Estimates, from a fitted model

# ML-estimated average volume per atom [Å³]; ML-estimated T_m [kelvins]; ML-estimated bulk modulus B [GPa]
TcLi4NO4 is 10.43 1201 57
Cs5Li3S5O14 is 18.19 887 24
RbInTe2 is 36.9 1044 17
Sr7In2S6F8 is 19.58 1554 64
CsHfCuSe3 is 26.2 1387 36
GdIO (P4/nmm, no. 129) is 24.5 1757 38
Ag8TeC4Cl4O2 is 19.41 733 30
Rb2NaNdB2Te6 is 34.1 961 17
LiHoSiO4 (Pnma, no. 62) is 11.75 1844 120
NbW7 is 16.04 3245 290
K2PtN0.8B3.2Cl2O8 is 15.26 829 31
NaSm(WO4)2 is 12.97 1521 110
Ni2Cu2OI6 is 26.9 753 25
Ba2HoWO6 is 14.76 2405 150
Ag3As0.18Sb0.82S3 (R3c) is 21.8 752 28
Li2Ge0.75Si0.25HgSe4 is 24.0 966 39